Estimated by a model fitted to DFT

[ML-r2SCAN+rVV10] Sn (101) [I4_1/amd] on a Zr3Te (101) [I-4] substrate: work per unit area to separate the interface into two free surfaces = 2.2 J m⁻²
[ML-r2SCAN+rVV10] F-43m CdS(110) on Immm RbO(011): work per unit area to separate the interface into two free surfaces = 0.3 J m⁻²
[ML-r2SCAN+rVV10] Fe (110) [Im-3m] on a CoB (001) [Pnma] substrate: work per unit area to separate the interface into two free surfaces = 4.5 J m⁻²
[ML-r2SCAN+rVV10] Ir3Si (101) [I4/mcm] on a ZnSiN2 (100) [Pna2_1] substrate (remark: this method failed a lab check: work of separation): work per unit area to separate the interface into two free surfaces = 2.7 J m⁻²
[ML-r2SCAN+rVV10] SrO (100) [Fm-3m] on an InTaO4 (110) [P2/c] substrate: work per unit area to separate the interface into two free surfaces = 1 J m⁻²
[ML-r2SCAN+rVV10] Fm-3m Na2S(110) on Fm-3m Mg2Si(110): work per unit area to separate the interface into two free surfaces = 1.3 J m⁻²
[ML-r2SCAN+rVV10] IrSi (101) [Pnma] on a SrAs (10-10) [P-62m] substrate (remark: this method failed a lab check: work of separation): work per unit area to separate the interface into two free surfaces = 1.9 J m⁻²
[ML-r2SCAN+rVV10] Sr3GeO (100) [Pnma] on an Y3TaO7 (100) [C222_1] substrate: work per unit area to separate the interface into two free surfaces = 1.7 J m⁻²
[ML-r2SCAN+rVV10] Hf2S (10-10) [P6_3/mmc] on a ZrRh3 (110) [Pm-3m] substrate: work per unit area to separate the interface into two free surfaces = 3.8 J m⁻²
[ML-r2SCAN+rVV10] TbAs (100) [Fm-3m] on a SrN6 (011) [Fddd] substrate (remark: this method failed a lab check: work of separation): work per unit area to separate the interface into two free surfaces = 0.5 J m⁻²
[ML-r2SCAN+rVV10] Pnma NiGe(001) on P2/c ScTaO4(010) (remark: this method failed a lab check: work of separation): work per unit area to separate the interface into two free surfaces = 0.7 J m⁻²
[ML-r2SCAN+rVV10] Cu (100) [Fm-3m] on an AlAs (110) [F-43m] substrate (remark: this method failed a lab check: work of separation): work per unit area to separate the interface into two free surfaces = 1.7 J m⁻²
[ML-r2SCAN+rVV10] BaAg5 (0001) [P6/mmm] on a Pt (111) [Fm-3m] substrate: work per unit area to separate the interface into two free surfaces = 3.1 J m⁻²
[ML-r2SCAN+rVV10] Nb3Au (111) [Pm-3n] on a Ge2Sb2Te5 (0001) [P-3m1] substrate (remark: this method failed a lab check: work of separation): work per unit area to separate the interface into two free surfaces = 2.6 J m⁻²
[ML-r2SCAN+rVV10] LaCu2 (10-11) [P6/mmm] on a NdSF (001) [P4/nmm] substrate (remark: this method failed a lab check: work of separation): work per unit area to separate the interface into two free surfaces = 1.4 J m⁻²
[ML-r2SCAN+rVV10] Pm-3m LaMg(110) on P42/mnm ZnF2(100) (remark: this method failed a lab check: work of separation): work per unit area to separate the interface into two free surfaces = 2.6 J m⁻²
[ML-r2SCAN+rVV10] Pm-3m YZn(100) on Cmcm BaPd(010): work per unit area to separate the interface into two free surfaces = 1.3 J m⁻²
[ML-r2SCAN+rVV10] MnAs (10-10) [P6_3/mmc] on an AgYTe2 (101) [P-42_1m] substrate (remark: this method failed a lab check: work of separation): work per unit area to separate the interface into two free surfaces = 0.7 J m⁻²
[ML-r2SCAN+rVV10] Li (110) [Im-3m] on a NiSi2 (111) [Fm-3m] substrate: work per unit area to separate the interface into two free surfaces = 2.2 J m⁻²
[ML-r2SCAN+rVV10] Co(0001) on BaO-ended BaSnO3(001) (cubic perovskite structure) (remark: this method failed a lab check: a work of adhesion's change between two substrates): reversible work per unit area to separate the interface into two free surfaces = 0.8 J m⁻²
[ML-r2SCAN+rVV10] Sn (100) [I4_1/amd] on a KF (100) [Fm-3m] substrate (remark: this method failed a lab check: work of separation): work per unit area to separate the interface into two free surfaces = 0.2 J m⁻²
[ML-r2SCAN+rVV10] Pm-3m ScPt3(110) on Fd-3m La2Zr2O7(110) (remark: this method failed a lab check: work of separation): work per unit area to separate the interface into two free surfaces = 1.4 J m⁻²
[ML-r2SCAN+rVV10] Fm-3m NiSi2(110) on P63/mmc Os(10-11): work per unit area to separate the interface into two free surfaces = 4.6 J m⁻²
[ML-r2SCAN+rVV10] HoTl (111) [Pm-3m] on an YZn (111) [Pm-3m] substrate: work per unit area to separate the interface into two free surfaces = 2.6 J m⁻²
[ML-r2SCAN+rVV10] PtCoO2 (11-20) [R-3m] on a NdTe (100) [Fm-3m] substrate: work per unit area to separate the interface into two free surfaces = 2.6 J m⁻²
[ML-r2SCAN+rVV10] W (100) [Im-3m] on a HgPo (100) [Fm-3m] substrate: work per unit area to separate the interface into two free surfaces = 3.1 J m⁻²
[ML-r2SCAN+rVV10] Cu (100) [Fm-3m] on a Sr4P2O (110) [I4/mmm] substrate (remark: this method failed a lab check: work of separation): work per unit area to separate the interface into two free surfaces = 1 J m⁻²
[ML-r2SCAN+rVV10] Cu2SiSe3 (010) [Cc] on a MoO3 (100) [Pnma] substrate: work per unit area to separate the interface into two free surfaces = 0.7 J m⁻²
[ML-r2SCAN+rVV10] TiB2 (10-11) [P6/mmm] on a TiS3 (001) [P2_1/m] substrate (remark: this method failed a lab check: work of separation): work per unit area to separate the interface into two free surfaces = 1.7 J m⁻²
[ML-r2SCAN+rVV10] LaMg (111) [Pm-3m] on a PrB6 (111) [Pm-3m] substrate: work per unit area to separate the interface into two free surfaces = 2.3 J m⁻²
[ML-r2SCAN+rVV10] PdGa (110) [P2_13] on a NbN (10-12) [P-6m2] substrate: work per unit area to separate the interface into two free surfaces = 3.3 J m⁻²
[ML-r2SCAN+rVV10] C2/m Ta2Te3(20-1) on P63/mmc Ti(0001): work per unit area to separate the interface into two free surfaces = 1.8 J m⁻²